Estimates for ideal, clean interfaces

formula; theory; remark; interfacial work of separation [J/m^2]
hexagonal Ti3Al(0001)/tetragonal HfH2(101) interface; ML-predicted r²SCAN+rVV10; -; 3.4
orthorhombic ScSi(010)/tetragonal TmOI(001) interface; ML-predicted r²SCAN+rVV10; this method failed a lab check: work of separation; 0.57
rhombohedral Bi(0001)/cubic V(110) interface; ML-predicted r²SCAN+rVV10; -; 1.54
tetragonal Cr5B3(112)/orthorhombic ScSi(001) interface; ML-predicted r²SCAN+rVV10; -; 3.5
interface between NiAl(110) and scheelite-structured SrMoO4(112); ML-predicted r²SCAN+rVV10; this method failed a lab check: a work of adhesion's change between two substrates; 0.76
tetragonal Cu2CdGeTe4(001)/cubic InP(100) interface; ML-predicted r²SCAN+rVV10; -; 1.12
I41/amd Mo2N(101) on P63mc BeO(11-20); ML-predicted r²SCAN+rVV10; this method failed a lab check: work of separation; 1.33
tetragonal HfSiS(001)/cubic Ni3Si(100) interface; ML-predicted r²SCAN+rVV10; -; 2.53
cubic YSe(100)/cubic Ca3SnO(110) interface; ML-predicted r²SCAN+rVV10; this method failed a lab check: work of separation; 0.54
P63/mmc Nb2AlC(0001) on I-42d CuGaSe2(101); ML-predicted r²SCAN+rVV10; this method failed a lab check: work of separation; 2.92
I4/mmm TiGa3(001) on Fm-3m VN(100); ML-predicted r²SCAN+rVV10; -; 2.07
cubic NdPt2(110)/tetragonal CuGaSe2(110) interface; ML-predicted r²SCAN+rVV10; this method failed a lab check: work of separation; 1.81
orthorhombic Ni3B(010)/hexagonal LaGa2(0001) interface; ML-predicted r²SCAN+rVV10; -; 3.92
tetragonal Hf5Te4(110)/trigonal Ti2O(01-11) interface; ML-predicted r²SCAN+rVV10; -; 1.9
tetragonal Mo2B(211)/orthorhombic Sb2Se3(101) interface; ML-predicted r²SCAN+rVV10; this method failed a lab check: work of separation; 2.44
orthorhombic NiGe(001)/rhombohedral Sr2NI(0001) interface; ML-predicted r²SCAN+rVV10; this method failed a lab check: work of separation; 0.25
rhombohedral InF3(10-11)/cubic PbSe(100) interface; ML-predicted r²SCAN+rVV10; -; 0.84
Fm-3m HoTe(100) on Fmmm Cs2P3(001); ML-predicted r²SCAN+rVV10; this method failed a lab check: work of separation; 0.23
P63/mmc Tm(0001) on P-3m1 La2O3(0001); ML-predicted r²SCAN+rVV10; this method failed a lab check: work of separation; 1.77
Pnma LaInO3(110) on Pnna SnWO4(010); ML-predicted r²SCAN+rVV10; -; 1.14
cubic PtSn2(111)/W(100) [Im-3m] interface; ML-predicted r²SCAN+rVV10; -; 2.91
cubic Na3OCl(100)/trigonal HfS2(0001) interface; ML-predicted r²SCAN+rVV10; -; 0.48
rhombohedral MoB2(10-11)/cubic GaSb(110) interface; ML-predicted r²SCAN+rVV10; this method failed a lab check: work of separation; 2.27
hexagonal Pd2Si(11-21)/tetragonal Mo5Ge3(101) interface; ML-predicted r²SCAN+rVV10; -; 3.36
Pnnm NiSb2(101) on P63mc BeO(11-20); ML-predicted r²SCAN+rVV10; this method failed a lab check: work of separation; 0.36
cubic Al(110)/monoclinic NbTe2(20-1) interface; ML-predicted r²SCAN+rVV10; -; 0.73
cubic ZrIr3(110)/cubic Ir(100) interface; ML-predicted r²SCAN+rVV10; -; 5.94
cubic RuTe2(111)/rhombohedral Sr3P2O8(0001) interface; ML-predicted r²SCAN+rVV10; -; 0.39
cubic PrCd(100)/orthorhombic MoGe2(100) interface; ML-predicted r²SCAN+rVV10; -; 3.02
I-42d CuAlS2(110) on Pnma Ca3SiO(001); ML-predicted r²SCAN+rVV10; -; 1.28
interface between Fe(110) and TiO2(101) (rutile type); ML-predicted r²SCAN+rVV10; this method failed a lab check: a work of adhesion's change between two substrates; 1.97
tetragonal La2O2Te(103)/rhombohedral RbTmS2(10-14) interface; ML-predicted r²SCAN+rVV10; -; 1.09